ML estimates for possibly hypothetical materials (not simulated directly).

ML-DFT-r2SCAN run on monoclinic HfNb3Mn8 (Cm) finished: density of states at the Fermi level with spin-orbit coupling = 0.75 per eV per atom